Surrogate-model predictions

At the surrogate DFT-HSE06 level, a complex of Cu in an interstitial position and a Ti-for-Zr substitution (Cu_{i}–Ti_{Zr}) in HfZrO4 (HZO) (Pc, no. 7) (an ordered alloy) (remark: shallow levels aren't counted) shows a trap level E_t − E_v (+3/+2) of 0.71 eV.
At the ML-estimated DFT-HSE06 level, a complex of a Fe-for-Ga substitution and a Cu-for-Ga substitution (FeGa–CuGa) in GaAs (gallium arsenide) (remark: shallow levels aren't counted) shows a trap level E_t − E_v (0/-1) of 0.21 eV.